Estimates, from a fitted model

# ML-estimated mean atomic volume [Å³]; ML-estimated nanoindentation hardness [gigapascals]
PtKBr6: 31.3 0.8
AgB<sub>2</sub> (silver diboride): 10.02 14
VMn<sub>0.03</sub>Fe<sub>1.97</sub>Sn: 13.43 6.4
LiHo<sub>3</sub>Si<sub>2</sub>O<sub>8</sub>F<sub>2</sub>: 11.76 7.9
Cu<sub>2</sub>Au<sub>6</sub>H<sub>4</sub>O<sub>13</sub>: 11.59 4.4
NdOI: 25.3 2.8
HoPt<sub>2</sub>In: 19.59 4.5
Mn2Si3P2H11N2O8 (space group P-1): 10.29 2.7